Q: What does ML-DFT-r2SCAN give for Co6 Fe1 Ga1 (space group P-6m2, No. 187)?
A: The plasma frequency is 5.07 eV.

Task: estimate the ML-DFT-r2SCAN result for NbCo4Rh (space group F-43m).
Answer: plasma frequency 3.14 eV

Task: estimate the ML-r²SCAN+rVV10 result for AgHg3Sn2Se8 (space group R3m).
Answer: plasma frequency 1.69 eV

Q: What does ML-DFT-r2SCAN give for In3 Pt2 (space group P3m1, No. 156)?
A: The plasma frequency is 5.23 eV.

Task: estimate the ML-DFT-r2SCAN result for Mn6Fe4Pd2Pt9 (space group Immm).
Answer: plasma frequency 3.16 eV

Task: estimate the ML-r²SCAN+rVV10 result for Ho1 La1 (space group Fm-3m, No. 225).
Answer: plasma frequency 4.16 eV

Q: What does ML-DFT-r2SCAN give for Ag1 Cu2 Mg1 Sc4 (space group R-3m, No. 166)?
A: The plasma frequency is 3.74 eV.

Q: What does ML-DFT-r2SCAN give for Hg1 Pd2 Zr6 (space group I4/mmm, No. 139)?
A: The plasma frequency is 3.62 eV.